Properties predicted by machine learning for possibly hypothetical materials (not calculations):

ML-DD-RSH-CAM run on Ba2Ge5N8 [Pmn21], N vacancy (remark: further charges may be stable) finished: (0/-) CTL below the CBM = 1.06 eV
ML-HSE run on Os2ScAg3Ge2O12 [Pn-3, cubic] finished: saturation magnetisation μ_0M_s = 0.003 T